{"formula": "HfNbAl2 (100)", "sg": "P4/mmm", "xc": "ML-RPBE", "hydrogen adsorption energy calculated with the RPBE functional [eV]": -0.56}